Estimates, from a fitted model

# ML-estimated thermal conductivity [W/(m K)]; ML-estimated H_V [GPa]
Zr2FeP: 6.6, 10
SrAg2GeSe4: 0.51, 1.5
BSbS3 (#62): 1.69, 1.4
K3WN3: 2.25, 2.3
Li4TeS5: 1.42, 1.7
SrMgGeS4: 1.43, 2.8
LiScSe2: 2.61, 2.3
GeBaAs2: 2.42, 3.9
BiPdS: 6.8, 2.8
NAg4Ag2TaO4: 0.83, 2.5
CaCr2Ge20: 5.3, 5.1
RbLu(CrO4)2: 2.60, 3.7
Al0.53B0.47N: 40.1, 25
Sm6Eu3B4O18: 3.31, 9
Li2TiSbO6: 4.02, 6.9
Si8Ni11: 19.3, 9